These calculated values have been blurred a little, so none is exact.

Turning to Cr migration by the vacancy mechanism in Ti (P63/mmc, hcp, on Ti's site, paired with a vacancy of Ti), the approximate DFT (r2SCAN) impurity-vacancy binding energy (positive for attraction) amounts to 0.07 eV.
Approximate hybrid DFT (HSE06) predicts the pairing energy (> 0 is attractive) for EF at the CBM for the Be_B–O_N center in cubic boron nitride to be about 0.83 eV.
Approximate hybrid DFT (HSE06) predicts the pairing energy (> 0 is attractive) for EF at the CBM for the S_O–Zr_Si center in α-quartz silicon dioxide (P3_221) (remark: some electrons of S_O–Zr_Si(-2) may be the host's own) to be about 1.5 eV.
For Ta_i migration in rhombohedral yttrium oxide fluoride (2+ charge state, unpaired electrons: 1) (remark: In r2SCAN the search met a form with two or more host atoms on other elements' sites, 2.2 eV under the path's top), the energy barrier for migration within the (0 0 1) plane at the approximate DFT (r2SCAN) level of theory is about 4.06 eV.
For the P-for-Ge substitution at plane 3, site 1 (4-fold coordinated by Ge) in a-Ni0.50Ge0.50-on-Ge contact sample 3, the electron SBH shift expected from approximate r2SCAN (VASP, relaxed) is -0.6 eV.
With the approximate DFT (r2SCAN) functional, the minimum segregation energy for Hf in Ag at 800 K works out to -0.33 eV.
What does approximate DFT (r2SCAN) give for the relative energy ΔE (Si site, Si atomic layer 6, main interface site = 0) of substitutional Sn on Ge or Si sites at the Si0.75Ge0.25/Si(001) interface (sheet concentration of 1.69×10¹⁴ atoms/cm²) (remark: the alloy is an ordered stand-in)? 0.03 eV.
